Surrogate-model predictions

trigonal Ti2O (0001) on hexagonal Ru (10-11) by ML-r2SCAN+rVV10 => work of separation 6.47 J/m²
Pm-3m TiIr3(110) on P42/mnm SnO2(100) by ML-r2SCAN+rVV10 (remark: this method failed a lab check: work of separation) => work of separation 2.62 J/m²